Surrogate-model predictions

Q: What does ML-HSE06 give for an indium atom occupying a molybdenum site next to substitutional oxygen on the sulfur sublattice in bulk 2H-MoS2 (remark: shallow levels aren't counted)?
A: The charge transition level (-1/-2) below the conduction band minimum is 0.91 eV.